Machine-learning estimates, not calculations

PrOBr(001) (P4/nmm)/AcOBr(001) (P4/nmm) by ML-estimated r²SCAN+rVV10 => work per unit area to separate the interface into two free surfaces 0.56 J/m^2
CuAu(101) on YF3(111) (β-YF3 structure) by ML-estimated r²SCAN+rVV10 (remark: this method failed a lab check: a work of adhesion's change between two substrates) => reversible work per unit area to separate the interface into two free surfaces 0.51 J/m^2
PbTe(110) (Fm-3m)/Mg2NF(101) (I41/amd) by ML-estimated r²SCAN+rVV10 => work per unit area to separate the interface into two free surfaces 0.57 J/m^2
NaHF2(01-12) (R-3m)/CdAs2O6(10-12) (P-31m) by ML-estimated r²SCAN+rVV10 => work per unit area to separate the interface into two free surfaces 0.81 J/m^2
KMgH3(110) (Pm-3m)/ZrGeTe4(010) (Cmc21) by ML-estimated r²SCAN+rVV10 => work per unit area to separate the interface into two free surfaces 0.54 J/m^2
TiC(100) (Fm-3m)/TiSi(210) (Pnma) by ML-estimated r²SCAN+rVV10 => work per unit area to separate the interface into two free surfaces 2.3 J/m^2
NbN(10-10) (P-6m2)/RuB2(001) (Pmmn) by ML-estimated r²SCAN+rVV10 => work per unit area to separate the interface into two free surfaces 2.71 J/m^2
Sc2C(01-11) (P-3m1)/TiTe2(0001) (P-3m1) by ML-estimated r²SCAN+rVV10 => work per unit area to separate the interface into two free surfaces 1.32 J/m^2
Nb(100) (Im-3m)/Nb5N6(10-10) (P63/mcm) by ML-estimated r²SCAN+rVV10 => work per unit area to separate the interface into two free surfaces 4.01 J/m^2
Cu3Au(111)/α-cristobalite-type SiO2(101) by ML-estimated r²SCAN+rVV10 (remark: this method failed a lab check: a work of adhesion's change between two substrates) => reversible work per unit area to separate the interface into two free surfaces 0.3 J/m^2
Gd2BiO2(001) (I4/mmm)/Sc5Ge3(10-10) (P63/mcm) by ML-estimated r²SCAN+rVV10 => work per unit area to separate the interface into two free surfaces 2.32 J/m^2
Fm-3m Pd(110) on P3121 GeO2(10-11) by ML-estimated r²SCAN+rVV10 (remark: this method failed a lab check: work of separation) => work per unit area to separate the interface into two free surfaces 1.93 J/m^2
CuAu(101) on MoSi2(001) (molybdenum disilicide structure) by ML-estimated r²SCAN+rVV10 (remark: this method has passed no lab check, and failed one on pairs that react) => reversible work per unit area to separate the interface into two free surfaces 2.8 J/m^2
LuNiSb(110) (F-43m)/ZnRh2O4(110) (Fd-3m) by ML-estimated r²SCAN+rVV10 => work per unit area to separate the interface into two free surfaces 3.42 J/m^2
HfS3(001) (P21/m)/InAs(110) (F-43m) by ML-estimated r²SCAN+rVV10 => work per unit area to separate the interface into two free surfaces 0.26 J/m^2
Ti3Ge(110) (I-4)/IrAs3(110) (Im-3) by ML-estimated r²SCAN+rVV10 (remark: this method failed a lab check: work of separation) => work per unit area to separate the interface into two free surfaces 3.22 J/m^2